Nd3Y5O12    ML-estimated nanoindentation hardness    605 HV
ZrTlPO5    ML-estimated average atomic volume    14.18 Å³
Cs2Os0.06Re0.94Cl6    ML-estimated fundamental gap    2.04 eV
Hf0.1Zr0.9    ML-estimated elastic constant c33    170 GPa